Estimates, from a fitted model

Columns: ML-estimated formation enthalpy [eV/atom]; ML-estimated bulk modulus [GPa]; ML-estimated melting temperature T_m [K]
NdMg3In2Ni3 | -0.33 72 1100
InP2 | -0.23 64 1100
Y₀.₆B₁.₄O₃ | -3.16 163 1600
IBN₂ | -0.10 16.5 600
Na2H2SO5 | -1.72 31.8 730
Zn₃WO₆ | -1.95 149 1600
SmOF | -4.18 131 2500
Mn₂Ni | -0.13 105 1400
Ga₂BeO₄ | -2.52 210 1900
FeH₈Br₈O | -0.68 13.1 370
Cs3LiF6 [I4/mmm] | -2.54 23.1 630
TaI₅ [P1̄, triclinic] | -0.47 11.0 650
SbOI [Pnma, orthorhombic] | -0.93 24.6 740
Zr₂Sn [P6₃/mmc, hexagonal] | -0.66 109 2200
V₂Er₃ | 0.02 61 1300
AsTe₂ | -0.01 34.3 660